A fitted model's guesses for real and hypothetical materials (not simulated directly):

When Mg2TaGe2O8 in P21 is calculated with ML-r²SCAN0 (remark: without LO-TO splitting), the highest zone-center phonon frequency is 904 cm⁻¹.
We ran ML-r²SCAN on TbWGa4 in Pbam (remark: without LO-TO splitting) and found that its highest zone-center phonon frequency is 267 cm⁻¹.
We ran ML-r²SCAN on KLaCd2Te4 in P-3m1 (remark: without LO-TO splitting) and found that its highest zone-center phonon frequency is 170 cm⁻¹.
We ran ML-r²SCAN on HgIn<sub>2</sub>Se<sub>2</sub> in R-3m (remark: without LO-TO splitting) and found that its highest zone-center phonon frequency is 205 cm⁻¹.
We ran ML-r²SCAN on NbIrCuIn in F-43m (remark: without LO-TO splitting) and found that its highest zone-center phonon frequency is 207 cm⁻¹.
When SrCdO2 in P4/mmm is calculated with ML-r²SCANh (remark: without LO-TO splitting), the highest zone-center phonon frequency is 375 cm⁻¹.
When ordered Rb<sub>3.5</sub>Na<sub>3.5</sub>At<sub>3</sub>O<sub>2</sub> in Pnma is calculated with ML-r²SCAN (remark: without LO-TO splitting), the highest zone-center phonon frequency is 434 cm⁻¹.
We ran ML-r²SCAN on Fr<sub>12</sub>Nb<sub>2</sub>Rh<sub>3</sub>WO<sub>20</sub> in Cm (remark: without LO-TO splitting) and found that its highest zone-center phonon frequency is 835 cm⁻¹.
We ran ML-r²SCAN+rVV10 on SbIrI<sub>7</sub>Cl<sub>7</sub> in I-4 (remark: without LO-TO splitting) and found that its highest zone-center phonon frequency is 312 cm⁻¹.
When Na6Mo4S2O21 in I41md is calculated with ML-r²SCAN (remark: without LO-TO splitting), the highest zone-center phonon frequency is 1135 cm⁻¹.
When NaAsTeO6 in P-31c is calculated with ML-r²SCAN (remark: without LO-TO splitting), the highest zone-center phonon frequency is 732 cm⁻¹.
When Cr<sub>2</sub>(AsO<sub>4</sub>)I in P2<sub>1</sub>/c is calculated with ML-r²SCAN+U (remark: without LO-TO splitting), the highest zone-center phonon frequency is 872 cm⁻¹.